Surrogate-model predictions for known or invented materials (not calculations).

Crystal, Theory, Remark, Mass density ρ_m [g/cc]
amorphous Ge13Te51S36, ML-r2SCAN+rVV10, a learned potential made the glass, 4.47